Estimates, from a fitted model

Columns: ML-estimated θ_D [K]; ML-estimated bulk modulus [GPa]; ML-estimated Young's modulus [gigapascals]; ML-estimated highest Raman-active frequency [cm-1]; ML-estimated average volume per atom [Å³/atom]
niobium diphosphide (NbP2) = 601, 181, 280, 453, 15.6
Lu0.7Er0.3CdCu4 = 271, 109, 124, 262, 15.3
Fe0.5Co0.5Sb2S4 = 246, 39.7, 52, 362, 21
Ba2RhSe4 = 193, 45.9, 53, 240, 28
NbCu4Ir = 361, 211, 238, 341, 12.9
GdAg2Ge2 = 262, 84, 104, 273, 19.6
Pb0.85Ge0.15Se = 168, 48.1, 61, 73.8, 28
MgCu2SnSe4 = 238, 56, 56, 294, 24